However they are worded, all statements below give machine-learned estimates of the named method's results, not calculations or measurements. Some random noise has been added.

The estimated r²SCAN+rVV10 result for the work of separation (relaxed separated slabs minus the joined interface, per unit area, with the impurity on its preferred side) of the Ag(001)/Mo2C(111) boundary decorated with sulfur at an areal density of 7.1 nm^-2 (remark: this method has passed no lab check, and failed one on pairs that react) is about 1.0 J m⁻².
Within the estimated r2SCAN meta-GGA approximation, the interfacial segregation energy for silver at an interstitial site at the interface of AuCu (relaxed from COD 9004223) on Ge(100) (remark: an idealized interface) takes the value -2.0 eV.
The work of separation (relaxed separated slabs minus the joined interface, per unit area, with the impurity on its preferred side) for a layer of Pb(111) on a substrate of Ti-terminated Ti5Si3(10-11) with carbon at a dose of 1.1e15 cm^-2 sandwiched between them (remark: this method has passed no lab check, and failed one on pairs that react), according to estimated r²SCAN+rVV10, is about 1.0 J m⁻².
Evaluating the binding energy (positive if they attract) (between neutral defects) for a nearest-neighbor Cl<sub>F</sub>–Sc<sub>Ca</sub> pair in calcium fluoride (Fm-3m) with estimated HSE06 hybrid DFT gives -0.3 eV.
Note on F on Te's site next to interstitial Fe in zinc-blende CdTe (F-43m): binding energy (positive if they attract) (between neutral defects) with estimated HSE06 hybrid DFT is 0.93 eV.
Density functional theory with estimated r2SCAN meta-GGA puts the interfacial work of separation (both surfaces relaxed, impurity retained by the one that binds it more strongly) for a layer of Li(110) on a substrate of Ta2C(0001) with chlorine at an areal density of 3.7 nm^-2 sandwiched between them (remark: not checked against measurements) at 1.8 J m⁻².
Estimated binding energy (positive if bound) for neutral defects for the Fe–Ni complex (Fe_i–Ni_Ga) in CuAu-I ordered InGaAs2 (P-4m2, ordered alloy structure) (estimated HSE06 hybrid DFT): about 1.57 eV.
